Machine-learning estimates, not calculations

surrogate HSE06 gives Cd in place of one Hf atom next to Sn replacing a Hf atom in monoclinic HfO2 a charge-neutral pair binding energy of 0.21 eV.
surrogate HSE06 predicts that a complex of Al at a Si site and a Nb_C substitution in 4H-SiC (remark: shallow levels aren't counted) has a E(0/-1) − E_VBM of 3.08 eV.